Formula, Space group, Functional, B0 [GPa]
CaCuTe, F-43c, ML-DFT (PBEsol), 54